ML-DFT (r2SCAN) predicts that Pt4Al (I4/m) has an imaginary part of the interband dielectric function at 1.25 eV of 41.
ML-r2SCAN+rVV10 with HSE06 band edges predicts that a film of fcc Cu(100) on rock-salt PbPo(100) (remark: this method failed a lab check) has a p-type barrier height of 0.4 eV.
ML-r2SCAN+rVV10 gives TaV2Se6 (C2/m) an atomization energy per atom of 4.7 eV per atom.
ML-r2SCAN+U predicts that LiCo(PO4)F (P-1) has a density-of-states mass of conduction electrons of 12 m₀.
ML-r2SCAN+rVV10, against HSE06's band edges gives a Si atom occupying a vanadium lattice site in V2O5 (Pnma) a depth of the defect's deepest level from the nearer band edge of 1.7 eV.
ML-DFT (r2SCAN) predicts that Cr2Sn6C8Te (I4/mmm) has an atomization energy per atom of 5.0 eV per atom.
ML-r2SCAN with spin–orbit coupling predicts that Ga7Nb3O18 (P1) has a valence-band spin splitting of 0.6 meV.
ML-DFT (r2SCAN) gives MnGa6 (P4/nbm) an average interband contribution to Im(ε) in the 800–2500 nm range of 61.